Surrogate-model predictions

Formula, Symmetry, Case, Theory, Result
4H-SiC, P63mc, O on C's site next to interstitial Ni, ML-HSE06, binding energy E_b for (O_C–Niᵢ)[2+] from O_C[2+] + Niᵢ[0] (positive if bound) 0.56 eV
gallium nitride (GaN), -, Ta–Ni defect pair (Ta_Ga–Niᵢ), ML-HSE06, binding energy E_b for (Ta_Ga–Niᵢ)[0] from Ta_Ga[0] + Niᵢ[0] (positive if bound) 0.56 eV
aluminum nitride (AlN), -, Ti–Na defect pair (Ti_Al–Naᵢ), ML-predicted HSE06, binding energy E_b for neutral pair from neutral constituents (positive if bound) 1.79 eV
α-alumina, -, Br–Hf defect pair (Br_O–Hf_Al), ML-HSE06, binding energy E_b for E_F at the VBM (positive if bound) -0.65 eV
monoclinic hafnium oxide, P2₁/c, Cu–Ti defect pair (Cu_Hf–Ti_Hf), ML-predicted HSE06, binding energy E_b for E_F at midgap (positive if bound) 0.36 eV
HfZrO4, Pc, "B on Hf's site next to interstitial Be, an ordered alloy", ML-estimated HSE06, binding energy E_b for neutral pair from neutral constituents (positive if bound) 4.93 eV
rutile tin dioxide, P4₂/mnm, Mg–Si defect pair (Mg_Sn–Si_Sn), ML-predicted HSE06, binding energy E_b for E_F at the CBM (positive if bound) 0.27 eV
silicon (Si), -, interstitial Cr neighboring interstitial vanadium, surrogate HSE06, binding energy E_b for E_F at midgap (positive if bound) 0.62 eV
bixbyite In2O3, Ia-3, Nb on In's site next to Te on O's site, estimated HSE06, binding energy E_b for (Nb_In–Te_O)[4+] from Nb_In[2+] + Te_O[2+] (positive if bound) -0.86 eV
zinc-blende GaSb, F-43m, Sr on Ga's site next to interstitial Mn, surrogate HSE06, binding energy E_b for E_F at the CBM (positive if bound) 0.19 eV
zinc-blende InP, F-43m, Mg on In's site next to Te on P's site, ML-HSE06, binding energy E_b for (Mg_In–Te_P)[0] from Mg_In[1−] + Te_P[1+] (positive if bound) 0.52 eV
molybdenite (molybdenum disulfide), P6₃/mmc, K–vacancy defect pair (K_Mo–V_Mo), ML-estimated HSE06, binding energy E_b for (K_Mo–V_Mo)[2−] from K_Mo[1−] + V_Mo[1−] (positive if bound) 2.56 eV
α-quartz silica, -, Si-site Y neighboring interstitial vanadium, ML-HSE06, binding energy E_b for neutral pair from neutral constituents (positive if bound) 5.29 eV
zinc-blende SiGe, F4̄3m, "P–Ta defect pair (P_Si–Ta_Ge), compositionally ordered alloy", estimated HSE06, binding energy E_b for neutral pair from neutral constituents (positive if bound) 0.48 eV
germanium (Ge), -, In–C defect pair (In_Ge–Cᵢ), ML-predicted HSE06, binding energy E_b for E_F at the CBM (positive if bound) 0.39 eV
monoclinic zirconia, P2₁/c, Ga–Na defect pair (Ga_Zr–Naᵢ), surrogate HSE06, binding energy E_b for (Ga_Zr–Naᵢ)[0] from Ga_Zr[1−] + Naᵢ[1+] (positive if bound) 0.83 eV